The numbers that follow are not calculations or measurements: all are machine-learned estimates of what the specified method would give. Some random noise has been added.

With ML-r2SCAN+rVV10, the relaxed work of separation (impurity left on the energetically preferred surface) for the Co(0001)-on-ScPO4(100) (zircon structure) interface carrying 1.2e15 F atoms per square centimetre (remark: this method failed a lab check: a work of adhesion's change between two substrates) is 0.35 J/m².
For a system consisting of the Ir(001)-on-bismite-type Bi2O3(010) interface carrying a sheet density of 9.9e14 Cl atoms per cm² (remark: not checked against measurements), the ML-r2SCAN film-substrate work of separation (including relaxation, with the impurity remaining on the surface where it is more stable) is 0.18 J/m2.
Using ML-r2SCAN+rVV10, we find that the relaxed separation work for the Nb(110)/MgO(001) (rock salt structure) interface with 0.44 ML of S (remark: this method failed a lab check: a work of adhesion's change between two substrates) is 0.46 J/m².
The ML-r2SCAN number for the interfacial work of separation of Ba(110) deposited over 13.6 atoms of H per square nanometre on anti-CdI2-type Ta2C(01-11) (remark: not checked against measurements) is about 1.9 J/m².
Checked the ML-r2SCAN+rVV10 relaxed separation work (lower of the values for leaving the impurity on the film or on the substrate) for the Co(0001)/Y2O3(110) (bixbyite structure) interface after the addition of O at a dose of 6.3e14 cm^-2 (remark: this method failed a lab check: a work of adhesion's change between two substrates) and got 1.09 J/m².
Evaluating the relaxed work of separation (impurity left on the energetically preferred surface) for the CuAu(101)/YOF(0001) (rhombohedral oxyfluoride structure) junction incorporating S at an areal density of 7.3 nm^-2 (remark: not checked against measurements) with ML-r2SCAN gives about 0.1 J/m2.
Estimated relaxed separation work (lower of the values for leaving the impurity on the film or on the substrate) for Al3Sc(111) deposited over S impurities at 9.3e14 cm⁻² on rutile-type MgF2(110) (remark: not checked against measurements) (ML-r2SCAN): about 0.49 J/m².
Q: What is the ML-r2SCAN+rVV10 relaxed film-substrate work of separation for Ta(110) bonded to CaF2(111) (fluorite structure) with Si impurities at 7.9e14 cm⁻² in between (remark: this method failed a lab check: a work of adhesion's change between two substrates)? A: 0.6 J/m².
Based on ML-r2SCAN, the work of adhesion (energy per area to part the interface into relaxed surfaces, leaving the impurity where the energy is lower) for a film of V(110) on rock salt-type NaF(001) with 9.6 S atoms per square nanometre at the interface (remark: not checked against measurements) is estimated at about 0.10 J/m2.
In ML-r2SCAN+rVV10, the work of separation after relaxation associated with a layer of Ru(0001) on a substrate of B-ended NbB2(0001) (aluminium diboride structure) with 1/4 ML of N sandwiched between them (remark: this method has passed no lab check, and failed one on pairs that react) is about 3.63 J/m2.
If ML-r2SCAN is used for CuAu(101) on V2C(110) (ζ-Fe2N structure) with P at a dose of 1.0e15 cm^-2 between them (remark: not checked against measurements), the resulting relaxed film-substrate work of separation is 1.11 J/m2.
Turning to the Al(111)/Li2O(111) (antifluorite structure) stack with 4.8 H atoms per square nanometre between the layers (remark: not checked against measurements), the ML-r2SCAN relaxed interfacial work of separation amounts to 0.5 J/m².
System: the Au(001)/rock salt-type MgO(001) boundary decorated with Cl impurities at 8.8e14 cm⁻² (remark: this method failed a lab check: a work of adhesion's change between two substrates); functional: ML-r2SCAN+rVV10; relaxed work of adhesion: 1.04 J/m².
